Rough figures, taken from calculations and perturbed at random

monoclinic ZrO2, Hf occupying one Zr site and the Mg_Zr substitutional defect on neighbouring sites by approximate HSE06 (remark: the host may rearrange around Hf_Zr–Mg_Zr(+1)) -> +1/0 thermodynamic level (from VBM) 0.92 eV
α-Al2O3, Hf substituting for Al in the first coordination shell of an empty Al lattice site by approximate HSE06 -> transition level above valence band (0/-1) 1.48 eV
HfZrO4 (space group Pc), C_O-La_Hf complex, an ordered alloy by approximate HSE06 (remark: the host may rearrange around C_O–La_Hf(+5); C_O–La_Hf(+5) may not be converged) -> position of the +5/+1 level above the VBM 2.94 eV
polar orthorhombic HfO2, Y in place of one Hf atom beside a N_O substitution by approximate HSE06 -> ε(+2/+1) referenced to the valence band edge 1.05 eV
bixbyite Y2O3, missing Y atom beside a Zr atom occupying an Y site by approximate HSE06 (remark: at or just beyond a band edge in HSE06) -> E(-2/-3) − E_VBM 5.62 eV
β-Ga2O3 (space group C2/m), Mg on Ga's site next to S on O's site by approximate HSE06 -> ε(+1/-1) − E_V 1.94 eV
sinoite (Si2N2O), O on N's site next to a vacancy of N by approximate HSE06 (remark: O_N–v_N(-4) may not be converged; at or just beyond a band edge in HSE06) -> ε(-2/-4) referenced to the valence band edge 6.18 eV
C (space group Fd-3m), nearest-neighbor pair of interstitial H and a B_C substitution by approximate HSE06 -> transition level above valence band (-1/-2) 4.46 eV
rhombohedral LaAlO3 (space group R-3c), interstitial H atom as a nearest neighbour of the V_Al defect by approximate HSE06 (remark: the host may rearrange around v_Al–H_i(+1); the host may rearrange around v_Al–H_i(0)) -> transition level above valence band (+1/0) 1.1 eV
wurtzite ZnO, Zn interstitial next to Cu at a site normally held by Zn by approximate HSE06 (remark: Cu_Zn–Zn_i(+2) has rearranged away from the named sites) -> +2/+1 charge-state transition energy above the VBM 0.42 eV
diamond cubic Si (space group Fd-3m), aluminum replacing a silicon atom next to nitrogen in place of one silicon atom by approximate HSE06 -> 0/-1 thermodynamic level (from VBM) 0.96 eV
3C-SiC (space group F-43m), complex of P at a Si site and the C vacancy by approximate HSE06 -> ε(+1/0) − E_V 2.31 eV
α-quartz SiO2, interstitial O next to interstitial O by approximate HSE06 -> transition level above valence band (+1/0) 0.69 eV
2H-WS2 (space group P63/mmc), first-neighbour pair formed by an extra H atom between lattice sites and the W monovacancy by approximate HSE06 -> position of the -1/-2 level above the VBM 0.63 eV
bulk 2H-MoS2, C occupying one S site and one Nb atom in place of a host Mo atom on neighbouring sites by approximate HSE06 -> E(-1/-2) − E_VBM 1.19 eV
wurtzite GaN, nearest-neighbor pair of a P_N substitution and substitutional In on the Ga sublattice by approximate HSE06 -> thermodynamic charge transition level (+1/0) from the valence band 0.31 eV
bixbyite In2O3, one Sn atom in place of a host In atom with one C atom in place of a host O atom as its nearest neighbour by approximate HSE06 -> location of ε(+2/0) above the valence band edge 1.82 eV
2H-WSe2, molybdenum substituting for tungsten paired with nitrogen on the selenium site by approximate HSE06 -> 0/-1 ionization level above the VBM 0.4 eV
cubic InP (space group F-43m), complex of Si in place of one In atom and a vacancy on the In site by approximate HSE06 (remark: Si_In–v_In can rearrange into a lower defect) -> -1/-2 ionization level above the VBM 1.18 eV
beta-Si3N4, Hf on Si's site by approximate HSE06 (remark: some electrons of Hf_Si(-2) may be the host's own) -> ε(-1/-2) − E_V 5.42 eV
zinc-blende CdTe, nearest-neighbor pair of a H_i interstitial and Ga in place of one Cd atom by approximate HSE06 -> transition level above valence band (+2/0) 1.1 eV
zinc-blende SiGe (space group F-43m), Ge vacancy beside B substituting for Si, an ordered alloy by approximate HSE06 (remark: B_Si–v_Ge(-1) can rearrange into a lower defect; B_Si–v_Ge(-2) can rearrange into a lower defect) -> ε(-1/-2) above the valence band maximum 0.74 eV
zinc-blende AlAs (space group F-43m), complex of the V_Al defect and Si on the Al sublattice at nearest-neighbour separation by approximate HSE06 (remark: Si_Al–v_Al can rearrange into a lower defect) -> 0/-1 ionization level above the VBM 0.28 eV
hexagonal La2O3 (space group P-3m1), Hf_La substitution next to nitrogen replacing an oxygen atom by approximate HSE06 (remark: Hf_La–N_O(+5) may not be converged) -> energy of the +5/+3 transition above the valence band top 2.3 eV